Estimated by a model fitted to DFT

At the estimated HSE06 level, a complex of a lanthanum atom occupying a hafnium site and a molybdenum atom occupying a hafnium site in monoclinic HfO2 (remark: shallow levels aren't counted) shows a transition level above valence band (-1/-2) of 4.76 eV.